KRhSO₆ [P312, trigonal] by ML-r²SCAN → electron effective mass m* 12.9 m_e
Rb₃N₂F₉ [P321, trigonal] by ML-r²SCAN+rVV10 → electron effective mass m* 3.8 m_e
FrSr₂GaAs₂H₂ [P1̄, triclinic] by ML-r²SCAN+rVV10 → electron effective mass m* 0.44 m_e
TiSb₂O₆Se [C2/c, monoclinic] by ML-r²SCAN+U → electron effective mass m* 1.93 m_e
C₂₂H₁₈Br₂N₂O₈ [C2/m, monoclinic] by ML-r²SCAN+rVV10 → electron effective mass m* 5.7 m_e
Dy6HfSnO12 [Imm2] by ML-r²SCAN → electron effective mass m* 1.13 m_e
Pa₂Ga₂Bi₂Pb₂O₁₃ [Cc, monoclinic] by ML-r²SCAN → electron effective mass m* 4.5 m_e
LiGa3Sb2S2 [P-4m2] by ML-r²SCAN → electron effective mass m* 0.120 m_e
Ca3Tl4Re4Mo3O32 [Cc] by ML-r²SCAN → electron effective mass m* 3.6 m_e
CaZnTiO₄ [Imma, orthorhombic] by ML-r²SCAN → electron effective mass m* 1.05 m_e
CaV₂Sn₂F₁₄ [P1̄, triclinic] by ML-r²SCAN+U → electron effective mass m* 2.59 m_e
Sr₂TeF₈ [Cm, monoclinic] by ML-r²SCAN → electron effective mass m* 2.77 m_e
NaTlBaO3 [C2/c] by ML-r²SCAN → electron effective mass m* 0.38 m_e
Tl₂Ac₂Ti₃O₁₀ [I4/mmm, tetragonal] by ML-r²SCAN → electron effective mass m* 0.71 m_e
TaCoSi [F4̄3m, cubic] by ML-r²SCAN → electron effective mass m* 0.66 m_e
Zn7Be8ReS16 [P1] by ML-r²SCAN → electron effective mass m* 6.6 m_e
Zn₂InCoO₅ [P6₃/mmc, hexagonal] by ML-r²SCAN → electron effective mass m* 0.59 m_e
H₁₁RuC₄S₄Br₃ [R3̄, rhombohedral] by ML-r²SCAN+rVV10 → electron effective mass m* 3.5 m_e
MoCl₅C₉O₃F₃ [P1̄, triclinic] by ML-r²SCAN+rVV10 → electron effective mass m* 10.8 m_e
Na₄CdU₃N₈ [R3̄m, rhombohedral] by ML-r²SCAN → electron effective mass m* 5.5 m_e
Cs₃Ag₂H₂Cl₃ [P4/mbm, tetragonal] by ML-r²SCAN+rVV10 → electron effective mass m* 0.59 m_e
Ba₂CuTa₃O₁₀ [P4/mmm, tetragonal] by ML-r²SCAN → electron effective mass m* 0.55 m_e
BaTh₂ZnP₄ [I2₁2₁2₁, orthorhombic] by ML-r²SCAN+rVV10 → electron effective mass m* 0.39 m_e
MgIn₂SiAs₄ [I4̄2m, tetragonal] by ML-r²SCAN, without spin-orbit coupling, over all directions → electron effective mass m* 0.090 m_e